Machine-learning estimates, not calculations

β-Si3N4, C in place of one Si atom next to Y substituting for Si by estimated HSE06 → complex binding energy for total charge 0 1.55 eV
wurtzite GaN in P63mc, first-neighbour pair formed by the La-on-Ga substitution and the P-on-Ga substitution by ML-estimated HSE06 → Fermi-level-dependent binding energy at the conduction band's bottom 0.67 eV
ZB InP, Re on In's site next to interstitial O by estimated HSE06 → Fermi-level-dependent binding energy at the conduction band's bottom 0.34 eV
diamond, P on C's site next to interstitial Cu by surrogate HSE06 (remark: shallow levels aren't counted) → transition level above valence band (+1/0) 2.77 eV
litharge-type SnO, Mg in interstitial configuration, q = +2 by ML-r2SCAN → diffusion barrier 0.69 eV
2H-MoS2 in P63/mmc, Si-on-S substitution with Ti substituting for Mo as its nearest neighbour by ML-predicted HSE06 → complex binding energy with E_F at mid-gap 0.27 eV
fluorite CeO2, nearest-neighbour pair of the Ce monovacancy and Mg substituting for Ce by ML-estimated HSE06 (remark: shallow levels aren't counted) → transition level above valence band (-1/-2) 1.36 eV
cuprite Cu2O, diffusing As interstitials, q = +3 by ML-r2SCAN → migration barrier 1.04 eV
zinc-blende GaAs, substitutional Sn on the Ga site paired with substitutional Ge on the Ga site at nearest-neighbour distance by ML-estimated HSE06 → binding energy of the pair in charge state +2 -0.28 eV
4H-SiC, complex of an Au_C substitution and C in place of one Si atom by ML-estimated HSE06 → pair binding energy (Au_C(+1) + C_Si(0) → Au_C–C_Si(+1)) 2.02 eV
monoclinic ZrO2, K_Zr-N_O complex by surrogate HSE06 (remark: shallow levels aren't counted) → transition level for +3/+2 relative to the VBM 1.11 eV
wurtzite ZnO in P63mc, nearest-neighbour configuration of I substituting for O and F at a site normally held by O by ML-predicted HSE06 → complex binding energy, F_O(+1) + I_O(+1) → F_O–I_O(+2) -0.28 eV